Machine-learning estimates, not calculations

[ML-estimated r2SCAN+rVV10] Fm3̄m TiN(100)/P3̄m1 Li₂CeP₂(0001) (remark: this method failed a lab check: work of separation): work of separation (WoS) = 0.78 J/m^2
[ML-estimated r2SCAN+rVV10] Pm-3m Ni3Si(111) on Pm-3m VTc(110): work of separation (WoS) = 5.05 J/m^2
[ML-estimated r2SCAN+rVV10] P6₃/mmc Zr(101̄0)/P4₁32 Nb₃Al₂C(100): work of separation (WoS) = 4.5 J/m^2
[ML-estimated r2SCAN+rVV10] P2₁/m MoTe₂(001)/P3̄1m Ta₂N(112̄1̄): work of separation (WoS) = 1.3 J/m^2
[ML-estimated r2SCAN+rVV10] Fm3̄m Ca(100)/Fm3̄m K₂O(111) (remark: this method failed a lab check: work of separation): work of separation (WoS) = 0.53 J/m^2
[ML-estimated r2SCAN+rVV10] Pnma Cr₃C(010)/P4₂/mnm GeO₂(110) (remark: this method failed a lab check: work of separation): work of separation (WoS) = 3 J/m^2
[ML-estimated r2SCAN+rVV10] Pnma K₂SO₄(100)/I4̄2m Cu₂ZnGeSe₄(103): work of separation (WoS) = 0.47 J/m^2
[ML-estimated r2SCAN+rVV10] Cmcm BaCu₄S₃(010)/I4̄2d AgAlS₂(110): work of separation (WoS) = 0.49 J/m^2
[ML-estimated r2SCAN+rVV10] P6/mmm BaAg5(10-10) on Fm-3m K2PtCl6(111) (remark: this method failed a lab check: work of separation): work of separation (WoS) = 1.43 J/m^2
[ML-estimated r2SCAN+rVV10] Pnma Nb2C(100) on Fm-3m TmN(100) (remark: this method failed a lab check: work of separation): work of separation (WoS) = 2.69 J/m^2
[ML-estimated r2SCAN+rVV10] F4̄3m AlSb(100)/P4/nmm SrTiN₂(001): work of separation (WoS) = 0.71 J/m^2
[ML-estimated r2SCAN+rVV10] R3̄m NaYS₂(0001)/P3̄m1 MgAl₂C₂(0001): work of separation (WoS) = 0.3 J/m^2